Estimates, from a fitted model

Columns: ML-estimated forbidden gap [electronvolts]; ML-estimated Debye temperature θ_D [K]
Pd0.8Sn0.2O2: 1.2 449
CaLa2SiO6: 5.9 463
Ca0.87Sr0.13MnO3: 1.4 624
As₀.₄P₀.₆: 0.21 266
NaLaSiGe₀.₀₄Se₃.₉₆: 2.8 206
La5As2O9Cl3: 4.3 307
H₆Rb₃SNO₂: 3.9 223
Sr₄AlTaO₈: 4.6 449
Ca₃Sb₀.₉₂As₀.₀₈N: 1.2 407
Pb₀.₅Mn₁.₅AgS₃.₅: 0.8 224
K₂SnGeBr₆ (Pm3̄m, cubic): 2.0 147
sodium tetrathiotantalate (I4̄3m, cubic): 3.1 214
Cu₆AsO₅Br₀.₉Cl₀.₁: 2.0 268
GaSiLiSe₄: 3.1 244
Mg₁.₈Al₀.₂Si: 0.8 554
Na2SnTeO5.6S0.4: 3.9 323